Output of a DFT surrogate for known or invented materials (not calculations).

Calculations on amorphous K64Sr36 oxide with ML-r2SCAN with HSE06's shift (remark: a learned potential made the glass; this method failed a lab check) yield a refractive index at 633 nm of 1.858. Calculations on B1 Bi1 Mn1 Y2 (Cmm2) with ML-r2SCAN meta-GGA yield a largest principal plasma frequency of 2.35 eV. With ML-r2SCAN meta-GGA, we obtain for RaCd3O4 (F-43m) an equivalent Debye temperature for the first phonon frequency moment of 436 K. Calculations on Co3 La2 Nb4 Ru9 Y6 (P$\bar{3}$m1) with ML-r2SCAN meta-GGA yield an interband part of Im ε(ω) at a photon energy of 1.5 eV of 30.6. Calculations on Hf2(CCs2)F6 (P4/mbm) with ML-r2SCAN meta-GGA yield a net spin moment of 0.000 μ_B/atom. Calculations on Cu6 Sb17 Sm6 (Cmm2) with ML-r2SCAN meta-GGA yield an average acoustic velocity of 2.42 km/s. With ML-r2SCANh, we obtain for La7 O32 Sc1 Ta8 (C2) a V/N of 13.5 Å^3/atom. Calculations on In3 Rh1 Sn4 Zn8 (Cmcm) with ML-r2SCAN meta-GGA yield a ⟨ε$_{2}$^inter⟩ (800–2500 nm) of 75.5. Calculations on Ga2 Ge13 Ir14 Sr9 (Cmmm) with ML-r2SCAN meta-GGA yield an interband part of Im ε(ω) at a photon energy of 5 eV of 6.75. Calculations on TaFe5B2 (Immm) with ML-r2SCAN meta-GGA yield an interband part of Im ε(ω) at a photon energy of 0.5 eV of 69. Calculations on Ba3 In1 O5 S1 Sc1 (Cmc2$_{1}$) (calculated at 300 K) with ML-r2SCAN meta-GGA yield a frequency at 90% cumulative lattice thermal conductivity of 214 cm^-1. With ML-r2SCAN meta-GGA, we obtain for Ag2 Ge1 Sc1 Si1 (I4mm) an unscreened free-carrier plasma energy ħω_p of 4.13 eV.